None of the values below was calculated or measured; each is a machine-learned estimate of what the named method would yield. Some random noise has been added.

For Al₂O₃(112̄0) (corundum type) covered first with an amount of H equivalent to 0.42 ML and then with Cu(111) (remark: not checked against measurements), ML-estimated DFT-r2SCAN gives the impurity-modified work of separation as 0.6 J m-2.
The short answer is that the ML-estimated DFT-r2SCAN segregation energy (minimum dopant energy over interface sites minus its energy within the semiconductor) for Pd at an interstitial site where MoSi₂ meets Ge(110) (remark: an idealized interface) is -1.3 eV.
We consider the N_Ge-Sb_Si associate in zincblende SiGe (long-range-ordered alloy), for which the ML-estimated DFT-HSE06 binding energy (neutral defects, energy cost of separating the pair) is 1.86 eV.
If ML-estimated DFT-r2SCAN is used for S on a host lattice site at the interface that Ge(001) forms with SiO₂ (remark: an idealized interface; a learned potential made the glass), the resulting segregation energy per atom (most stable interface position minus a position inside the semiconductor) is about -1.8 eV.
According to ML-estimated DFT-HSE06, the binding energy (positive if they attract) (between neutral defects) for the Ni-Sc pair (Ni_{Si}–Scᵢ) in zincblende Si₀.₅Ge₀.₅ (#216, an ordered alloy) equals 2.30 eV.
System: an extra N atom between lattice sites at the buried interface of Hf₅Si₃-covered Ge(111) (remark: an idealized interface); functional: ML-estimated DFT-r2SCAN; energy of segregation (dopant at the optimal interface site minus dopant in the semiconductor): about -3.03 eV.
Note that the ML-estimated DFT-HSE06 complex binding energy (isolated defects minus complex) for neutral defects for a substitutional H impurity at the O site neighboring a substitutional Ag impurity at the Al site in alpha-Al₂O₃ is 3.48 eV.
The association energy (positive means attraction) for neutral defects that ML-estimated DFT-HSE06 assigns to interstitial Li next to interstitial Ru in zinc-blende SiGe (F-43m, an ordered alloy) is about 0.7 eV.
